* ScSi(001) [Cmcm]/Mo2C(111) [Pbcn] stack: ML-r2SCAN+rVV10 (remark: this method failed a lab check) work of separation 3.48 J/m²